Machine-learning estimates, not calculations

* SrCuAs(10-10) (P6_3/mmc) covered by KTaO3(110) (Pm-3m): ML-r²SCAN+rVV10 work of separation per unit area 0.7 J/m²